These calculated values have been blurred a little, so none is exact

- SnO2 [P42/mnm], Au interstitial in charge state +3, rutile: approximate r2SCAN long-range migration barrier (along [0 0 1]) 0.96 eV